Estimates, from a fitted model

Columns: ML-estimated band gap [eV]; ML-estimated shear modulus [GPa]; ML-estimated thermal conductivity [W m⁻¹ K⁻¹]; ML-estimated Debye characteristic temperature [K]; ML-estimated mean atomic volume [Å³ per atom]
As4 Cd1 Ge2 Mg1 = 1.12 29 4.03 272 24.6
Cu6GeWSe3S8 = 1.26 19 1.86 238 20.8
La2AlCr0.99In0.01O6 = 3.35 100 3.93 531 11.52
K2 Si1 Te3 = 1.79 7.2 0.88 141 36.9
Ge4 K10 Mg4 S17 = 3.33 11 1.23 246 26.0
K0.9Cs0.1YS2 = 3.98 29 3.38 317 26.1
cesium potassium cadmium fluoride (Cs0.4K0.6CdF3) = 6.56 26 2.29 303 16.72
Al2 La2 Se3 Te3 [R3m] = 1.67 18 0.79 194 29.3
Fe4GaBiS9 = 0.53 27 2.23 296 19.80
As1 Mn1 Se3 = 1.58 18 3.41 195 23.8
potassium bismuth oxide (KBi3O5) = 2.77 20 1.45 204 18.30
Ag6AsS5Cl = 1.48 12 0.239 168 21.2
Ba2YGa0.1In0.9S5 = 2.99 26 0.97 261 26.4
Rb0.52Cs0.48PbI3 = 1.96 6.5 0.238 102 44.4
strontium barium tin sulfide (Sr0.2Ba0.8SnS2) = 2.20 19 0.78 206 28.3
CsCrS2 = 1.65 26 1.57 249 24.6
HfPbSe3 = 0.91 19 0.84 169 26.3
gadolinium bismuth oxide (Gd8Bi2O15) = 3.60 55 1.51 342 15.26
C3H6As4Br6 = 2.53 5.5 1.44 148 20.5
niobium gallium cobalt oxide (Nb4Ga2CoO14) = 2.59 73 2.08 515 11.54
TaAu3Se4 = 1.65 15 1.12 149 25.8
P2 Rb2 S6 Sn1 = 2.67 9 0.78 178 27.2
SbTeOs0.96Ru0.04 = 0.34 80 5.5 309 21.8
copper molybdenum sulfide (CuMoS4) = 1.33 18 4.01 254 20.8